At the ML-r2SCAN+rVV10 level, monolayer Sb2Te3 on Bi(0001) shows an unrelaxed separation energy per unit area of 0.34 J m-2. According to ML-r2SCAN, Lu4Zn3Ge3O17 in R3m has a clamped-ion dielectric permittivity ε(∞) of 4.63. According to ML-r2SCAN, Ti2Ni3Pd3 in Pmmm (remark: without LO-TO splitting) has a highest phonon wavenumber at q = 0 (without LO–TO splitting) of 268 cm-1. According to ML-r2SCAN+rVV10, P42/mnm FeF2(001) on F-43m AlAs(110) (remark: this method failed a lab check) has a work of separation per unit area of 1.20 J m-2. At the ML-r2SCAN level, amorphous Ni79B12Ge9 (remark: a learned potential made the glass) shows a density ρ of 8.62 g/cm3. According to ML-r2SCAN, the KY3In2Se6(100) surface in C2/m has a surface formation energy of 0.27 J m-2. According to ML-r2SCAN+rVV10, the Hf3N2(001) surface in C2/m has an E_vac − EF of 3.70 eV. At the ML-HSE06 + spin-orbit coupling level, the junction between AlAs1−xPx (x = 0.3125) and In0.0625Al0.9375As0.75P0.25 grown on In0.25Ga0.75As(001) (remark: this method failed a lab check) shows a conduction band offset ΔEc (positive if lower in AlAs0.6875P0.3125) of 0.09 eV.